Surrogate-model predictions

{"formula": "tetragonal CuAu(001)/cubic FeRh(111)", "xc": "ML-predicted r2SCAN+rVV10", "work of separation [J m⁻²]": 3.47}
{"formula": "Pb(111)–MgWO4(−111) interface", "xc": "ML-predicted r2SCAN+rVV10", "remark": "this method failed a lab check: a work of adhesion's change between two substrates", "work of separation [J m⁻²]": 0.35}